Estimates for ideal, clean interfaces

Formula, Method, Remark, Interfacial work of separation [J m⁻²]
Zr2N2S(0001)/MgO2H2(0001) junction, surrogate r2SCAN+rVV10, -, 0.64
Ti3B4(001)/NdB6(111) junction, surrogate r2SCAN+rVV10, -, 2.57
Fm-3m ThSe(100) on Fm-3m AcH2(111), surrogate r2SCAN+rVV10, -, 1
R-3c NaNO3(10-11) on P21 HfZrO4(102) [ferroelectric hafnia (210)], surrogate r2SCAN+rVV10, -, 0.95
LiRhO2(10-14)/CaIn2P2(0001) junction, surrogate r2SCAN+rVV10, -, 1.76
AlB2-type YSi2(10-10)/Cu3TaSe4(100) junction, surrogate r2SCAN+rVV10, this method failed a lab check: work of separation, 1.01
Al(111) on rock salt-type TiC(001), surrogate r2SCAN+rVV10, "this method has passed no lab check, and failed one on pairs that react", 2.04
Pm-3m YMg(110) on F-43m ZnS(110), surrogate r2SCAN+rVV10, this method failed a lab check: work of separation, 2.01